# Values estimated by a neural network for real and hypothetical materials

Mg₂AlNbO₆ (R3m, no. 160) was studied in ML-r2SCAN meta-GGA, where its shear modulus μ equals 98 GPa.
KNb0.5Sb0.5O3/YInO3 on KNb0.5Sb0.5O3(001) was studied in an ML model of a dielectric-dependent hybrid + SOC (remark: this method failed a lab check), where its valence band offset Ev(KNb₀.₅Sb₀.₅O₃) − Ev(YInO₃) equals -0.4 eV.